compound, method, remark, threshold voltage shift [V]
"a-SiO₂/a-HfO₂ interface with Po–Y oxide interlayer (cation ratio 50:50, total cation dose 3.6×10¹⁴ cm⁻²)", ML-r2SCAN meta-GGA, a learned potential made the glass; this method failed a lab check; the HfO2 is largely crystalline, -0.74
"amorphous SiO₂/HfO₂ with a mixed-oxide dipole layer (50% La, 50% Sr)", ML-r2SCAN meta-GGA, a learned potential made the glass; this method failed a lab check; the HfO2 is largely crystalline, -0.96
"amorphous SiO₂/HfO₂ with a mixed-oxide dipole layer (75% Mo, 25% V)", ML-r2SCAN meta-GGA, a learned potential made the glass; this method failed a lab check; the HfO2 is largely crystalline, -0.24
amorphous SiO2/HfO2 with an oxide layer of 75% Ac and 25% Dy, ML-r2SCAN meta-GGA, a learned potential made the glass; this method failed a lab check; the HfO2 is largely crystalline, -0.55
"amorphous SiO₂/HfO₂ with a mixed-oxide dipole layer (75% Ba, 25% C)", ML-r2SCAN meta-GGA, a learned potential made the glass; this method failed a lab check; the HfO2 is largely crystalline, -1.29
"amorphous SiO₂/HfO₂ with a mixed-oxide dipole layer (75% Gd, 25% Nb)", ML-r2SCAN meta-GGA, a learned potential made the glass; this method failed a lab check; the HfO2 is largely crystalline, -0.30
amorphous SiO2/HfO2 with an oxide layer of 75% Yb and 25% Nb, ML-r2SCAN meta-GGA, a learned potential made the glass; this method failed a lab check; the HfO2 is largely crystalline, -0.13
"amorphous SiO₂/HfO₂ with a mixed-oxide dipole layer (75% B, 25% Tc)", ML-r2SCAN meta-GGA, a learned potential made the glass; this method failed a lab check; the HfO2 is largely crystalline, -0.25
"amorphous SiO₂/HfO₂ with a mixed-oxide dipole layer (50% Mg, 50% Sm)", ML-r2SCAN meta-GGA, a learned potential made the glass; this method failed a lab check; the HfO2 is largely crystalline, -0.43
"amorphous SiO₂/HfO₂ with a mixed-oxide dipole layer (75% Cs, 25% V)", ML-r2SCAN meta-GGA, a learned potential made the glass; this method failed a lab check; the HfO2 is largely crystalline, -1.72
"amorphous SiO₂/HfO₂ with a mixed-oxide dipole layer (50% Sr, 50% V)", ML-r2SCAN meta-GGA, a learned potential made the glass; this method failed a lab check; the HfO2 is largely crystalline, -0.62
"amorphous SiO₂/HfO₂ with a mixed-oxide dipole layer (75% Zr, 25% Ti)", ML-r2SCAN meta-GGA, a learned potential made the glass; this method failed a lab check; the HfO2 is largely crystalline, -0.06
"amorphous SiO₂/HfO₂ with a mixed-oxide dipole layer (75% U, 25% In)", ML-r2SCAN meta-GGA, a learned potential made the glass; this method failed a lab check; the HfO2 is largely crystalline, -0.17
amorphous SiO2/HfO2 with an oxide layer of 75% Tl and 25% Y, ML-r2SCAN meta-GGA, a learned potential made the glass; this method failed a lab check; the HfO2 is largely crystalline, -1.02
"amorphous SiO₂/HfO₂ with a mixed-oxide dipole layer (75% Sr, 25% Ba)", ML-r2SCAN meta-GGA, a learned potential made the glass; this method failed a lab check; the HfO2 is largely crystalline, -1.23
amorphous SiO2/HfO2 with an oxide layer of 75% Nd and 25% Mg, ML-r2SCAN meta-GGA, a learned potential made the glass; this method failed a lab check; the HfO2 is largely crystalline, -0.54
amorphous SiO2/HfO2 with an oxide layer of Th, ML-r2SCAN meta-GGA, a learned potential made the glass; this method failed a lab check; the HfO2 is largely crystalline, -0.41
"amorphous SiO₂/HfO₂ with a mixed-oxide dipole layer (50% Rb, 50% Zr)", ML-r2SCAN meta-GGA, a learned potential made the glass; this method failed a lab check; the HfO2 is largely crystalline, -1.15
a-SiO₂/TeO_x/a-HfO₂, ML-r2SCAN meta-GGA, a learned potential made the glass; this method failed a lab check; the HfO2 is largely crystalline, -0.91
"amorphous SiO₂/HfO₂ with a mixed-oxide dipole layer (50% Ac, 50% Sr)", ML-r2SCAN meta-GGA, a learned potential made the glass; this method failed a lab check; the HfO2 is largely crystalline, -0.92
"amorphous SiO₂/HfO₂ with a mixed-oxide dipole layer (50% W, 50% Sc)", ML-r2SCAN meta-GGA, a learned potential made the glass; this method failed a lab check; the HfO2 is largely crystalline, -0.13
"amorphous SiO₂/HfO₂ with a mixed-oxide dipole layer (75% W, 25% Ho)", ML-r2SCAN meta-GGA, a learned potential made the glass; this method failed a lab check; the HfO2 is largely crystalline, -0.18
"amorphous SiO₂/HfO₂ with a mixed-oxide dipole layer (75% W, 25% Eu)", ML-r2SCAN meta-GGA, a learned potential made the glass; this method failed a lab check; the HfO2 is largely crystalline, -0.25
"amorphous SiO₂/HfO₂ with a mixed-oxide dipole layer (75% V, 25% Ba)", ML-r2SCAN meta-GGA, a learned potential made the glass; this method failed a lab check; the HfO2 is largely crystalline, -0.59
"amorphous SiO₂/HfO₂ with a mixed-oxide dipole layer (75% Be, 25% B)", ML-r2SCAN meta-GGA, a learned potential made the glass; this method failed a lab check; the HfO2 is largely crystalline, 0.08
"amorphous SiO₂/HfO₂ with a mixed-oxide dipole layer (50% In, 50% Nb)", ML-r2SCAN meta-GGA, a learned potential made the glass; this method failed a lab check; the HfO2 is largely crystalline, -0.14
"amorphous SiO₂/HfO₂ with a mixed-oxide dipole layer (75% Zr, 25% V)", ML-r2SCAN meta-GGA, a learned potential made the glass; this method failed a lab check; the HfO2 is largely crystalline, -0.14
"amorphous SiO2/HfO2 with an oxide layer of 50% Ce and 50% Ra, at 3.6×10¹⁴ cations/cm²", ML-r2SCAN meta-GGA, a learned potential made the glass; this method failed a lab check; the HfO2 is largely crystalline, -0.74
"amorphous SiO₂/HfO₂ with a mixed-oxide dipole layer (75% Ac, 25% Cs)", ML-r2SCAN meta-GGA, a learned potential made the glass; this method failed a lab check; the HfO2 is largely crystalline, -0.90
amorphous SiO2/HfO2 with an oxide layer of 75% Mo and 25% Mg, ML-r2SCAN meta-GGA, a learned potential made the glass; this method failed a lab check; the HfO2 is largely crystalline, -0.25
a-SiO₂/a-HfO₂ interface with GdO_x interlayer (Gd dose 10.9×10¹⁴ cm⁻²), ML-r2SCAN meta-GGA, a learned potential made the glass; this method failed a lab check; the HfO2 is largely crystalline, -0.45
"amorphous SiO₂/HfO₂ with a mixed-oxide dipole layer (75% Ag, 25% Zr)", ML-r2SCAN meta-GGA, a learned potential made the glass; this method failed a lab check; the HfO2 is largely crystalline, -0.84